Compound & Space group & Case & Theory & Remark & Result \\
\hline
Tb$_4$GaSn$_3$Ge$_4$ & C2/m, #12 & - & ML-r²SCAN & 4f levels left out & predicted band gap 0.00 eV \\
TcC$_4$H$_6$S$_4$ & C2/m, #12 & - & ML-HSE & - & electronic permittivity 4.19 \\
Nb$_3$Ir/aluminum arsenide (110) metal-semiconductor junction & - & - & ML-r²SCAN & - & interface energy 1.16 J/m² \\
BaSrAg$_2$P$_2$ & P$\bar{4}$2m, #111 & - & ML-r2SCAN and r2SCAN+rVV10 & - & static dielectric constant 21.9 \\
FrYMnSe$_3$ & Cmcm, #63 & neutral missing Se atom, Se-rich & ML-r2SCAN+rVV10 & - & formation energy 4.09 eV \\
Mg$_{48}$Al$_{24}$CuAu$_7$ & P6$_3$mc, #186 & - & ML-r²SCAN & without LO-TO splitting & highest zone-center phonon frequency 353 cm⁻¹ \\
a-SiO$_2$/a-HfO$_2$ heterostructure with a ternary oxide interlayer of 50 cation% Be and 50 cation% Ge & - & - & ML-r²SCAN & a learned potential made the glass; this method failed a lab check; the HfO2 is largely crystalline & threshold shift 0.089 V \\
Ba$_2$GeO$_4$ & Fd$\bar{3}$m, #227 & - & ML-r2SCAN0 & - & static dielectric constant 14.7 \\
Pnma germanium selenide (100) deposited on P6$_3$/mmc SrCuAs(0001) & - & - & ML-r2SCAN+rVV10 with HSE06 band edges & - & valence offset (film less substrate) -1.35 eV \\
glassy Al$_{83}$Si$_{17}$ & - & - & ML-r2SCAN+rVV10 & a learned potential made the glass & Young's modulus 84 GPa \\
KZnSeF & P6$_3$mc, #186 & O-on-F substitution & ML-r2SCAN with HSE06 band edges & further charges may be stable & transition level above valence band (0/-1) 0.90 eV \\
As$_{27}$Se$_{53}$Te$_{20}$ glass & - & - & ML-r2SCAN+D3 & a learned potential made the glass & formation energy 0.03 eV/atom \\
titanium disulfide/monolayer molybdenum diselenide & - & - & ML-r2SCAN+rVV10 & - & unrelaxed work of separation 0.31 J/m² \\
SiTaO$_x$N$_y$ glass (Si:Ta = 89:11, O:N = 33:67) & - & - & ML-r2SCAN+rVV10 & a learned potential made the glass & formation energy -1.63 eV/atom \\
Na(110) on ZnWO4(010) (wolframite structure) & - & - & ML-r2SCAN+rVV10 & this method failed a lab check & work of separation 0.86 J/m² \\
Ba$_4$ZrSe$_6$ & R$\bar{3}$c, #167 & - & ML-HSE & - & predicted band gap 2.39 eV \\